Estimates for ideal, clean interfaces

{"compound": "orthorhombic PtO2 (010)/tetragonal Cs2HgO2 (001) stack", "method": "ML-r2SCAN+rVV10", "work of separation [J/m²]": 0.6}
{"compound": "hexagonal CuS (0001)/rhombohedral RbTmO2 (0001) stack", "method": "ML-r2SCAN+rVV10", "remark": "this method failed a lab check: work of separation", "work of separation [J/m²]": 0.6}
{"compound": "orthorhombic GeAsSe (001)/cubic Cs2SnCl6 (100) stack", "method": "ML-r2SCAN+rVV10", "work of separation [J/m²]": 0.1}
{"compound": "tetragonal TeO2 (100)/rhombohedral RbDyO2 (10-14) stack", "method": "ML-r2SCAN+rVV10", "work of separation [J/m²]": 1}
{"compound": "hexagonal Hf (10-11)/orthorhombic Ta5B6 (010) stack", "method": "ML-r2SCAN+rVV10", "work of separation [J/m²]": 5.4}
{"compound": "tetragonal NbAs (001)/PuBr3-type DyCl3 (010) stack", "method": "ML-r2SCAN+rVV10", "remark": "this method failed a lab check: work of separation", "work of separation [J/m²]": 1.1}
{"compound": "cubic NbC (100)/cubic BP (110) stack", "method": "ML-r2SCAN+rVV10", "remark": "this method failed a lab check: work of separation", "work of separation [J/m²]": 1.3}
{"compound": "Sr (111) deposited on Mg-terminated KMgF3 (001)", "method": "ML-r2SCAN+rVV10", "remark": "this method failed a lab check: a work of adhesion's change between two substrates", "work of separation [J/m²]": 0.4}